Surrogate-model predictions for real and hypothetical materials:

ML-r2SCAN gives the HfZr–a-SiO2 interface (remark: a learned potential made the glass) a rigid work of separation of 3.2 J/m². ML-r2SCAN+U and PBEsol+U gives tetragonal SiV4S8 [P-4m2] a static dielectric constant ε0 of 14.